{"formula": "Lu2OTe2 (100)", "sg": "Cmc2_1", "case": "from the bulk band edges", "xc": "ML-HSE06 hybrid DFT", "ionization energy [eV]": 5.23}
{"formula": "Cs2Cu2SnS4", "sg": "Fddd", "case": "(011) surface, from the bulk band edges", "xc": "ML-HSE06 hybrid DFT", "ionization energy [eV]": 4.46}
{"formula": "K4Se2O6S2·3H2O (10-1)", "sg": "C2/c", "case": "from the bulk band edges", "xc": "ML-HSE06 hybrid DFT", "ionization energy [eV]": 6.11}
{"formula": "HfV3O9 (100)", "sg": "Cmc2_1", "case": "from the bulk band edges", "xc": "ML-r2SCAN meta-GGA", "ionization energy [eV]": 6.86}
{"formula": "CsLaGeSe4", "sg": "P21", "case": "(011) surface, from the bulk band edges", "xc": "ML-HSE06 hybrid DFT", "ionization energy [eV]": 5.23}
{"formula": "iron(III) antimonate (010)", "sg": "Pnma", "case": "from the bulk band edges", "xc": "ML-HSE06 hybrid DFT", "ionization energy [eV]": 8.71}
{"formula": "Ag2AsO3F (110)", "sg": "C2/c", "case": "from the bulk band edges", "xc": "ML-r2SCAN meta-GGA", "ionization energy [eV]": 6.41}
{"formula": "AlSnTaO6 (011)", "sg": "P2_12_12", "case": "from the bulk band edges", "xc": "ML-HSE06 hybrid DFT", "ionization energy [eV]": 8.52}
{"formula": "SrH4CoAsO4·H2O", "sg": "Pmn21", "case": "(100) surface, from the bulk band edges", "xc": "ML-r2SCAN+U+rVV10", "ionization energy [eV]": 5.43}
{"formula": "CaAgSeF (102)", "sg": "P4/nmm", "case": "from the bulk band edges", "xc": "ML-HSE06 hybrid DFT", "ionization energy [eV]": 5.09}
{"formula": "Sr2NbO3As (120)", "sg": "Pmn2_1", "case": "from the bulk band edges", "xc": "ML-HSE06 hybrid DFT", "ionization energy [eV]": 3.77}
{"formula": "Ba3Ga2O6 (001)", "sg": "I4/mmm", "case": "from the bulk band edges", "xc": "ML-r2SCAN meta-GGA", "ionization energy [eV]": 3.74}
{"formula": "Ba2InTaO6", "sg": "C2/m", "case": "(111) surface, from the bulk band edges", "xc": "ML-r2SCAN meta-GGA", "ionization energy [eV]": 5.75}
{"formula": "Rb3Na2AsS10 (10-11)", "sg": "P-3", "case": "from the bulk band edges", "xc": "ML-HSE06 hybrid DFT", "ionization energy [eV]": 5.09}
{"formula": "HoTaO4", "sg": "C2/c", "case": "(010) surface, from the bulk band edges", "xc": "ML-HSE06 hybrid DFT", "remark": "4f levels left out", "ionization energy [eV]": 8.67}
{"formula": "Mn4I7F (01-12)", "sg": "P-3m1", "case": "from the bulk band edges", "xc": "ML-r2SCAN+rVV10", "ionization energy [eV]": 5.91}